Neural-network predictions for real and hypothetical materials:

When Ag2HgGeTeSe3 (space group P21/c) is calculated with ML-r²SCAN+rVV10 (remark: without LO-TO splitting), the top optical phonon is 273 cm-1.
We ran ML-r²SCAN on Ca2ZnGeO6 (space group P21/c) (remark: without LO-TO splitting) and found that its top optical phonon is 719 cm-1.
We ran ML-r²SCAN on Zr3O7 (space group No. 14) (remark: without LO-TO splitting) and found that its top optical phonon is 903 cm-1.
When Cu9Se8S4N3 (space group I-42m) is calculated with ML-r²SCAN (remark: without LO-TO splitting), the top optical phonon is 988 cm-1.
When TbB6 (space group No. 221) is calculated with ML-r²SCAN (remark: without LO-TO splitting), the top optical phonon is 1375 cm-1.
We ran ML-r²SCANh on Sb12HfO20 (space group I23) (remark: without LO-TO splitting) and found that its top optical phonon is 758 cm-1.
When Na8YHo7O16 (space group No. 166) is calculated with ML-r²SCANh (remark: without LO-TO splitting), the top optical phonon is 585 cm-1.
We ran ML-r²SCAN+U on In3CrS6 (space group No. 146) (remark: without LO-TO splitting) and found that its top optical phonon is 339 cm-1.
When Sr4MnCo2BiF17 (space group P-1) is calculated with ML-r²SCAN+U (remark: without LO-TO splitting), the top optical phonon is 483 cm-1.
When Ca4ScTi2InSe11 (space group No. 13) is calculated with ML-r²SCAN (remark: without LO-TO splitting), the top optical phonon is 298 cm-1.
We ran ML-r²SCAN on PbCu2GeSe4 (space group No. 40) (remark: without LO-TO splitting) and found that its top optical phonon is 260 cm-1.
We ran ML-r²SCAN on KNO3 (space group No. 161) (remark: without LO-TO splitting) and found that its top optical phonon is 1396 cm-1.